{"formula": "cubic Mg3Cd4S3", "sg": "P-43n, cubic", "xc": "ML-r²SCAN+rVV10", "formation enthalpy [eV per atom]": -0.70}
{"formula": "bilayer CuSe2Cl", "xc": "ML-r²SCAN+rVV10", "remark": "this method failed a lab check", "ideal work of separation [J/m2]": 0.284}
{"formula": "a-Zn16.9Si12.9In7.6Hf2.8O59.8", "xc": "ML-r2SCAN meta-GGA", "remark": "a learned potential made the glass", "DC dielectric constant": 10.6}
{"formula": "orthorhombic Ta3VO8", "sg": "Ccce, orthorhombic", "xc": "ML-r2SCAN meta-GGA", "formation enthalpy [eV per atom]": -2.90}
{"formula": "tetragonal LiCu3Ga4S8", "sg": "P-4, tetragonal", "case": "(101)-oriented surface", "xc": "ML-r2SCAN meta-GGA", "E_surf [J/m2]": 0.58}
{"formula": "orthorhombic ScMn4NbCo4Si2", "sg": "Pmmm, orthorhombic", "xc": "ML-r2SCAN meta-GGA", "predicted bandgap [eV]": 0.00}
{"formula": "tetragonal ordered GaSb0.75As0.25", "sg": "I-42m, tetragonal", "case": "H_i", "xc": "an ML model of the study of a defect (r²SCAN+rVV10, against HSE06's band edges)", "remark": "further charges may be stable", "defect formation energy E_f (EF at midgap, most favorable chemical potentials) [eV]": 1.99}
{"formula": "Fe3Ir–3C-SiC(001) interface", "xc": "ML-r2SCAN meta-GGA", "specific interface energy γi [J/m2]": 2.57}
{"formula": "orthorhombic SrAu2", "sg": "Fddd, orthorhombic", "xc": "ML-r2SCAN meta-GGA", "bulk elastic modulus [GPa]": 59}
{"formula": "orthorhombic SmPd5Cu4", "sg": "Cmmm, orthorhombic", "case": "(021)-oriented surface", "xc": "ML-r2SCAN meta-GGA", "E_surf [J/m2]": 1.57}
{"formula": "orthorhombic ordered K0.75Li0.25Si", "sg": "Pnma, orthorhombic", "xc": "ML-r2SCAN meta-GGA", "predicted bandgap [eV]": 1.79}
{"formula": "junction between PbTiO3 and PbSn0.5Hf0.5O3 on a (001) GdScO3 substrate", "xc": "an ML model of a dielectric-dependent hybrid + SOC", "remark": "this method failed a lab check", "valence band discontinuity ΔEv (positive if higher in the first layer) [eV]": 0.44}
{"formula": "tetragonal LaSmLuScO6", "sg": "I4_1md, tetragonal", "xc": "ML-r²SCAN, quasi-harmonic to first order", "direction-averaged linear expansion coefficient αL(300 K) computed with the r2SCAN functional [ppm/K]": 7.7}
{"formula": "junction between β-In0.5Al0.5GaO3 and β-AlGa0.5In0.5O3 on a (010) β-Ga2O3 substrate", "xc": "an ML model of a dielectric-dependent hybrid + SOC", "remark": "this method failed a lab check", "conduction band discontinuity ΔEc (positive if higher in the second layer) [eV]": 0.15}
{"formula": "junction between InP0.8125As0.1875 and GaSb on a (001) Hg0.4375Mg0.5625Se substrate", "xc": "ML-HSE06 + SOC", "remark": "this method failed a lab check", "valence band discontinuity ΔEv (positive if higher in the first layer) [eV]": -0.95}
{"formula": "GeNbSbO5", "sg": "Cmcm", "case": "(041) surface", "xc": "ML-r²SCAN+rVV10", "E_surf [J/m2]": 0.44}
{"formula": "Mo3Si–CdS(10-10) interface", "xc": "ML-r2SCAN meta-GGA", "specific interface energy γi [J/m2]": 1.38}
{"formula": "orthorhombic AsTe5", "sg": "Cmmm, orthorhombic", "xc": "ML-r²SCAN+rVV10", "modulus of elasticity in shear [GPa]": 12.8}
{"formula": "tetragonal Rb2ZnSnTe4", "sg": "I-42m, tetragonal", "xc": "ML-HSE06 hybrid DFT", "high-frequency relative permittivity": 6.34}
{"formula": "monoclinic SrMgV2O7", "sg": "P2_1/c, monoclinic", "case": "temp. 300 K", "xc": "ML-r2SCAN meta-GGA", "phonon thermal conductivity of the isotopically pure crystal [W m⁻¹ K⁻¹]": 2.05}
{"formula": "tetragonal Al3GaCo24SiPb3", "sg": "P-42m, tetragonal", "xc": "ML-r2SCAN meta-GGA", "formation enthalpy [eV per atom]": 0.02}
{"formula": "tetragonal La2BeGa2O7", "sg": "P-42_1m, tetragonal", "xc": "ML-r2SCAN meta-GGA", "remark": "without LO-TO splitting", "highest optical phonon frequency at Γ [cm⁻¹]": 850}
{"formula": "Pb(110)/1L-WSi2N4 contact", "xc": "ML-r²SCAN+rVV10", "rigid work of separation [J/m2]": 0.29}
{"formula": "cubic Nb7Si7Ni17Rh2", "sg": "Fm-3m, cubic", "xc": "ML-r2SCAN meta-GGA", "average linear thermal expansion coefficient at 300 K [ppm/K]": 8.8}